Formula, Symmetry, System, Method, Remark, Result
SiGe(110) with a RhTe2 overlayer, -, -, ML-r2SCAN with HSE06 band edges, this method failed a lab check, n-SBH 0.73 eV
bcc zinc, -, dilute Ag impurity, ML-r²SCAN, -, heat of solution ΔH_sol from the pure element 0.28 eV
Cmmm Ta5B6(010) on Fm-3m MgO(100), -, -, ML-r2SCAN+rVV10 with HSE06 band edges, this method failed a lab check, n-SBH 2.91 eV
rhombohedral SrY2Mg9, R-3m, -, ML-r²SCAN, -, estimated band gap 0.00 eV
calcium ferrite-type strontium indate, -, "Co dopant on an In site, optimal growth conditions for forming the defect", ML-r2SCAN with HSE06 band edges, further charges may be stable, midgap formation energy 0.90 eV
Au(100) contact to ML HfSe2, -, -, ML-r2SCAN+rVV10 with HSE06 band edges, this method failed a lab check, n-SBH 0.27 eV
trigonal SbSi2, P-3m1, -, ML-PBEsol, -, K_0 36.3 GPa
TlBaSBr, R3m, (10-14) surface, ML-r²SCAN, -, surface formation energy 0.21 J/m^2
monolayer BiOBr on Sn(101), -, -, ML-r2SCAN+rVV10, -, work per unit area to rigidly separate the interface 0.26 J/m^2
amorphous P17Te83, -, -, ML-r2SCAN with HSE06's shift, a learned potential made the glass; this method failed a lab check, estimated Tauc bandgap E_g 0.50 eV
monoclinic Ca4Cu2W3O15, P21/c, -, ML-r²SCAN, -, r2SCAN-calculated ε_inf 5.03
tetragonal Sr12La6HfIn3Au9, P-4m2, -, ML-r²SCAN, -, Drude plasma energy ħΩ_p 1.92 eV